Output of a DFT surrogate for real and hypothetical materials.

crystal  space group  theory  static relative permittivity
rhombohedral silver yttrium sulfide (AgYS<sub>2</sub>)  R-3m  ML-DFT-r2SCAN  15.0
cubic lead telluride (PbTe<sub>2</sub>)  Pa-3  ML-r2SCAN and r2SCAN+rVV10  26.7
rhombohedral ZnTh(SO<sub>4</sub>)<sub>3</sub>  R3c  ML-DFT-r2SCAN  7.6
tetragonal AlCrSbO6  P42nm, No. 102  ML-DFT-r2SCAN  19.4
monoclinic nickel indium oxide (Ni<sub>3</sub>In<sub>2</sub>O<sub>6</sub>)  C2/m  ML-r2SCAN+U and HSE06  12.0
tetragonal calcium magnesium nickel hydride (CaMgNiH<sub>6</sub>)  P4<sub>2</sub>nm  ML-r2SCAN+U and HSE06  11.5
orthorhombic Ba<sub>2</sub>Mg<sub>3</sub>As<sub>2</sub>O<sub>2</sub>  Cmm2  ML-DFT-r2SCAN  15.4
Cs3PbCd2F9  P-3m1  ML-DFT-r2SCAN  12.1
Li4Mg4TlRh3O16  P21/c  ML-r2SCANh  20.8
orthorhombic thallium iron sulfide (Tl<sub>3</sub>Fe<sub>2</sub>S<sub>4</sub>)  Pnma  ML-DFT-r2SCAN  24.3
monoclinic strontium iron tantalum oxide (Sr<sub>2</sub>FeTaO<sub>6</sub>)  P2<sub>1</sub>/c  ML-r2SCAN+U and HSE06  38.3
GeNBr  Cmc21  ML-r2SCAN and r2SCAN+rVV10  6.52
Na(O2)F  C2221  ML-r2SCAN and HSE06  5.10
monoclinic lithium terbium tetraphosphate (LiTbP4O12)  No. 15  ML-DFT-r2SCAN  6.13
orthorhombic barium lanthanum gallium oxide (BaLaGa<sub>3</sub>O<sub>7</sub>)  Cmm2  ML-DFT-r2SCAN  12.6
orthorhombic LaSi<sub>3</sub>As<sub>5</sub>  Pnma  ML-r2SCAN and r2SCAN+rVV10  19.1
triclinic strontium vanadium oxide (Sr<sub>3</sub>VO<sub>5</sub>)  P-1  ML-r2SCAN+U, with HSE06's ε∞  17.0
orthorhombic tin lead sulfide (SnPbS<sub>2</sub>)  Pbam  ML-r2SCAN and r2SCAN+rVV10  40.1
tetragonal YMnSbO  P4/nmm  ML-DFT-r2SCAN  22.4
rhombohedral Ag<sub>3</sub>TaSe<sub>3</sub>S  R3m  ML-DFT-r2SCAN  5.17
monoclinic calcium titanium niobium nitride (CaTi<sub>2</sub>Nb<sub>4</sub>N<sub>10</sub>)  Cm  ML-r2SCAN and HSE06  56.6
cubic radium lanthanum iron oxide (Ra<sub>2</sub>LaFeO<sub>6</sub>)  Fm-3m  ML-r2SCAN+U and HSE06  32.1
triclinic Bi<sub>4</sub>As<sub>3</sub>PSeO<sub>11</sub>  P-1  ML-r2SCAN+D4  19.6
triclinic Lu<sub>4</sub>Y<sub>4</sub>FeAl<sub>7</sub>O<sub>24</sub>  P-1  ML-DFT-HSE06  19.0